# Machine-learning estimates for possibly hypothetical materials

Formula & Symmetry & Theory & Cohesive energy [eV/atom] \\
\hline
Ga2 Mn1 Si3 & Pmm2 & ML-r2SCAN & 3.8 \\
Cu6 Ga1 Pd2 & C2/m & ML-r2SCAN & 4.0 \\